Values estimated by a neural network for possibly hypothetical materials

ML-HSE06 + SOC run on CdS0.4375Se0.5625/InAs heterojunction grown on InAs(001) (remark: this method failed a lab check) finished: Ev(CdS0.4375Se0.5625) - Ev(InAs) = -0.9 eV
ML-HSE06 + SOC run on InAs0.4375P0.5625/In0.9375Ga0.0625As0.1875P0.8125 on InP(001) (remark: this method failed a lab check) finished: Ev(InAs0.4375P0.5625) - Ev(In0.9375Ga0.0625As0.1875P0.8125) = 0.2 eV
ML-HSE06 + SOC run on In0.5625Ga0.4375As/AlP0.25Sb0.75 heterojunction grown on GaSb(110) (remark: this method failed a lab check) finished: Ev(In0.5625Ga0.4375As) - Ev(AlP0.25Sb0.75) = 0.0 eV
ML-HSE06 + SOC run on GaAs0.25Sb0.75/GaAs0.0625Sb0.9375 heterojunction grown on InP(001) (remark: this method failed a lab check) finished: Ev(GaAs0.25Sb0.75) - Ev(GaAs0.0625Sb0.9375) = -0.2 eV
ML-HSE06 + SOC run on In0.125Al0.375Ga0.5N/Al0.375Ga0.625N heterojunction grown on AlN(0001) (remark: this method failed a lab check) finished: Ev(In0.125Al0.375Ga0.5N) - Ev(Al0.375Ga0.625N) = 0.3 eV
ML-HSE06 + SOC run on In0.0625Al0.9375Sb/AlAs0.375Sb0.625 heterojunction grown on In0.4375Al0.5625As(001) (remark: this method failed a lab check) finished: Ev(In0.0625Al0.9375Sb) - Ev(AlAs0.375Sb0.625) = 0.4 eV
ML-HSE06 + SOC run on In0.4375Ga0.5625Sb/CdS0.4375Se0.1875Te0.375 heterojunction grown on GaSb(001) (remark: this method failed a lab check) finished: Ev(In0.4375Ga0.5625Sb) - Ev(CdS0.4375Se0.1875Te0.375) = 1.2 eV
ML-HSE06 + SOC run on In0.625Al0.25Ga0.125As/Al0.8125Ga0.1875As0.0625Sb0.9375 heterojunction grown on InP(001) (remark: this method failed a lab check) finished: Ev(In0.625Al0.25Ga0.125As) - Ev(Al0.8125Ga0.1875As0.0625Sb0.9375) = -0.6 eV